Approximate values from a learned model for materials that may not exist (not first-principles results)

| Compound | Space group | System | Method | Remark | Formation energy (charge 0, Fermi level at VBM) [eV] |
|---|---|---|---|---|---|
| CsMgP3O9 | No. 62 | Mg_Cs defect, under the most favorable growth conditions for the defect | ML-r²SCAN with HSE06 band edges | further charges may be stable | 3.70 |
| MgAl2S4 | Pnma | Ge on Mg's site, in the growth that favours it most | ML-r²SCAN with HSE06 band edges | further charges may be stable | 0.75 |
| Ba2TiOH6 | Cc | Se on H's site, in the growth that favours it most | ML-r²SCAN with HSE06 band edges | further charges may be stable | 2.37 |
| ThHf2O6 | C2/m | interstitial O, in the growth that favours it most | ML-r²SCAN with HSE06 band edges | further charges may be stable | 2.26 |
| Ag3Sn2Si3P6 | No. 217 | v_P defect, under the most favorable growth conditions for the defect | ML-r²SCAN with HSE06 band edges | further charges may be stable | 1.67 |
| Y5Cd4Bi3Sb2P14 | No. 82 | Bi_Sb defect, under the most favorable growth conditions for the defect | ML-r²SCAN with HSE06 band edges | further charges may be stable | 0.23 |
| SmCrS3 | No. 62 | S_Cr defect, under the most favorable growth conditions for the defect | ML-r²SCAN with HSE06 band edges | further charges may be stable | 2.30 |
| Sm3NbZn2In2N8 | No. 1 | v_Zn defect, under the most favorable growth conditions for the defect | ML-r²SCAN with HSE06 band edges | further charges may be stable | 3.86 |
| Cd4SeS3 | R3m | interstitial S, in the growth that favours it most | ML-r²SCAN with HSE06 band edges | further charges may be stable | 1.53 |
| Li2Y2FeS5 | No. 8 | Li_Fe defect, under the most favorable growth conditions for the defect | ML-r²SCAN+rVV10 with HSE06 band edges | further charges may be stable | 0.69 |
| RbAgHfSe3 | No. 63 | Ca_Ag defect, under the most favorable growth conditions for the defect | ML-r²SCAN+rVV10 with HSE06 band edges | further charges may be stable | 2.35 |
| SrMgP3O2N5 | No. 14 | H_i defect, under the most favorable growth conditions for the defect | ML-r²SCAN with HSE06 band edges | further charges may be stable | 3.09 |
| Y4Al2O9 | No. 14 | Zr_Y defect, under the most favorable growth conditions for the defect | ML-r²SCAN with HSE06 band edges | further charges may be stable | 1.34 |
| Ca7Si4Se16 | No. 62 | Si_Se defect, under the most favorable growth conditions for the defect | ML-r²SCAN with HSE06 band edges | further charges may be stable | 3.08 |
| Y2WO6 | No. 19 | Mg_Y defect, under the most favorable growth conditions for the defect | ML-r²SCAN with HSE06 band edges | further charges may be stable | 1.99 |
| SrCa2SnTe4 | Pmm2 | Te on Sr's site, in the growth that favours it most | ML-r²SCAN+rVV10 with HSE06 band edges | further charges may be stable | 1.23 |